Machine-learning estimates, not calculations

[ML-HSE06] diamond cubic Si, one Au atom in place of a host Si atom paired with the Al-on-Si substitution at nearest-neighbour distance (remark: shallow levels aren't counted): thermodynamic -1/-2 level above the valence band = 1.09 eV
[surrogate HSE06] HfO2 in Pca21, complex of In on the Hf site and interstitial Be: pair binding energy for a Fermi level at the host's own trapped hole's level = 0.2 eV
[ML-estimated HSE06] 4H-CSi, complex of a gold-for-carbon substitution and a vanadium-for-silicon substitution: binding energy E_b (isolated defects minus complex) for neutral defects = 1.82 eV
[estimated HSE06] HfZrO4 in Pc, nearest-neighbor pair of a K_i interstitial and Be in place of one Zr atom, an ordered alloy: pair binding energy at total charge +1 = 1.21 eV
[surrogate HSE06] rock-salt MgO, complex of Li on the Mg site and interstitial Ni: binding energy of the +2 complex = 2.03 eV
[ML-predicted HSE06] β-Si3N4, C_N-Nb_Si complex: complex binding energy for total charge +1 = -0.11 eV
[ML-estimated HSE06] zinc-blende ZnTe, B on the Zn site paired with a Zn vacancy with charge -1: migration energy = 1.93 eV
[surrogate r2SCAN] La2O3 in P-3m1, Zr atom at an interstitial site in charge state 0, hexagonal: long-range migration barrier = 1.17 eV